Pmc21 AlInN2(100) [wurtzite (11-20)] on I-42d CuGaSe2(101)
functional: ML-r²SCAN+rVV10 with HSE06 band edges
valence offset (film less substrate): -0.93 eV

rhombohedral CaSnF6(01-12)/monoclinic PbTi3O7(100) heterojunction, lattice match 3
functional: ML-r²SCAN+rVV10 with HSE06 band edges
valence offset (film less substrate): -5.17 eV

rhombohedral CdCN2(11-20)/tetragonal ZnSiAs2(101) heterojunction
functional: ML-r²SCAN+rVV10 with HSE06 band edges
valence offset (film less substrate): -1.06 eV

zircon-type ZrSiO4(110)/monoclinic Al2O3(100) heterojunction
functional: ML-r²SCAN+rVV10 with HSE06 band edges
valence offset (film less substrate): -1.49 eV

rhombohedral Al2O3(01-12)/monoclinic Cu2SiSe3(010) heterojunction
functional: ML-r²SCAN+rVV10 with HSE06 band edges
valence offset (film less substrate): -4.04 eV

cubic AgCl(100)/orthorhombic Bi2GeO5(110) heterojunction, lattice match 2
functional: ML-r²SCAN+rVV10 with HSE06 band edges
valence offset (film less substrate): 0.95 eV

trigonal Tm2O2S(01-11)/tetragonal AlInAs2(001) [zincblende (100)] heterojunction
functional: ML-r²SCAN+rVV10 with HSE06 band edges
remark: 4f levels left out
valence offset (film less substrate): -1.90 eV

P3121 BeF2(10-11) on Fm-3m NaBr(110), fit 2
functional: ML-r²SCAN+rVV10 with HSE06 band edges
valence offset (film less substrate): -4.73 eV

P63/mmc WSe2(0001) on P-3m1 Ge2As2Te5(0001)
functional: ML-r²SCAN+rVV10 with HSE06 band edges
valence offset (film less substrate): -0.36 eV

orthorhombic MgB7(011)/tetragonal HfO2(001) heterojunction
functional: ML-r²SCAN+rVV10 with HSE06 band edges
valence offset (film less substrate): 3.55 eV

tetragonal InGaAs2(100) [zincblende (110)]/NaCl-type LiH(100) heterojunction
functional: ML-r²SCAN+rVV10 with HSE06 band edges
valence offset (film less substrate): 1.57 eV

P42/mnm ZnF2(100) on I-42d CdSnP2(110)
functional: ML-r²SCAN+rVV10 with HSE06 band edges
valence offset (film less substrate): -3.99 eV

orthorhombic InGaN2(100) [wurtzite (11-20)]/cubic Bi4Si3O12(100) heterojunction
functional: ML-r²SCAN+rVV10 with HSE06 band edges
valence offset (film less substrate): 1.15 eV

cubic LiBr(100)/orthorhombic Rb2PtS2(013) heterojunction, lattice match 3
functional: ML-r²SCAN+rVV10 with HSE06 band edges
valence offset (film less substrate): -2.48 eV

orthorhombic SrCaSi(001)/tetragonal CuInS2(110) heterojunction
functional: ML-r²SCAN+rVV10 with HSE06 band edges
valence offset (film less substrate): 0.72 eV

Pmn21 Cu3PSe4(010) on Ama2 Sr2SnS4(010), fit 3
functional: ML-r²SCAN+rVV10 with HSE06 band edges
valence offset (film less substrate): 1.03 eV